Estimates, from a fitted model

For each compound: ML-estimated Debye temperature [kelvin]; ML-estimated enthalpy of formation ΔH_f [eV/at.]; ML-estimated highest phonon frequency [cm⁻¹]
Pd₁₁As₈ [C2/c, monoclinic]: 223 -0.42 238
BaH₆NO₅P: 332 -1.6 3053
NiBaYS₄: 282 -1.8 378
EuNi5Cu3: 327 -0.13 293
La3BO: 250 -1.4 475
TaSe₁.₅₈S₀.₄₂: 201 -1.0 347
CuVTe₅: 168 -0.23 278
In₂Zn₃Ge₆O₁₈: 439 -1.9 898
Mn₀.₄Ti₀.₆Ir₃B₂ [P6/mmm, hexagonal]: 362 -0.47 626
GaMg₂Sr: 284 -0.27 252
Co₃Nd₂P₄: 388 -1.1 366
Pd₃Cd: 252 -0.29 203
RbCl₀.₀₄I₀.₉₆: 110 -1.7 86.3
Fe₀.₉₆Mn₀.₀₄Se₀.₉₆₃ [P4/nmm, tetragonal]: 202 -0.37 284
La₀.₄₃Ca₀.₅₇MnO₃: 538 -2.7 691
ErS₃: 260 -1.5 479
CoMg₄PO₈: 664 -2.8 968
Pd₃CuNd: 265 -0.61 231
V0.93Ta0.07: 350 -0.06 316
Cr₂GaC₀.₂N₀.₈: 499 -0.35 690
La2Os2O7: 401 -2.4 673
PO2: 350 -2.2 1339
TbSe₄I: 165 -0.9 256
Co₃SiN: 425 -0.39 661